Neural-network predictions for real and hypothetical materials (not simulated directly):

crystal	space group	system	method	remark	result
Ir3B	R-3m	(0001) surface	ML-r2SCAN	-	surface energy σ 1.96 J/m2
NiCoSnO5	#33	(1 1 0) facet	ML-r²SCAN+U+rVV10	-	surface energy σ 1.49 J/m2
LaIr2 in contact with CdSe(0001)	-	-	ML-r2SCAN	-	interfacial energy -0.44 J/m2
Ti36SnIn17N18	P-6m2	-	ML-PBEsol	-	elastic shear modulus 85 GPa
BaYNb3Au4S12	P-1	Nb on Au's site	ML-r²SCAN with HSE06 band edges	further charges may be stable	ε(+/0) − Ev 1.00 eV
P-6m2 WC(10-10) on I-42d CuInS2(110)	-	-	ML-r²SCAN+rVV10 with HSE06 band edges	this method failed a lab check	Schottky barrier to the conduction band 0.00 eV
MgB2C3	#15	(1 0 0) facet	ML-r2SCAN	-	ionization energy 2.88 eV
CdS0.25Se0.375Te0.375–GaSb heterointerface, strained to InAs (110)	-	-	ML-HSE06 with spin–orbit coupling	this method failed a lab check	band offset VBM(CdS0.25Se0.375Te0.375) − VBM(GaSb) -1.10 eV
ZnBe2N2	Cmc21	-	ML-r2SCAN	-	electron band mass 0.35 m_e
amorphous Si57Sr28Mg15 oxide	-	-	ML-r²SCAN with HSE06's shift	a learned potential made the glass; this method failed a lab check	predicted optical band gap (Tauc) 6.14 eV
elemental tin	#141	Ir in dilute solid solution	ML-r2SCAN	-	E_sol relative to the pure solute element 0.24 eV
Ba4NbAlV2O13	#14	-	ML-r2SCAN	-	lattice contribution to the thermal conductivity at 300 K (directional average, single isotope per element, r2SCAN + BTE) 1.11 W/(m K)
K5SrCuSnAs4	Imm2	-	ML-HSE06	-	electronic part of the relative permittivity (εel) 6.44
Sr3Pd6PtB2	#10	-	ML-r2SCAN	-	predicted Eg 0.00 eV
PdAgBi	P63/mmc	(10-11) surface	ML-RPBE	-	RPBE-calculated hydrogen adsorption energy ΔE_H* 0.29 eV
NaNiGa2Sc4	#6	-	ML-r2SCAN	-	bulk resistivity at room temperature 93 μΩ·cm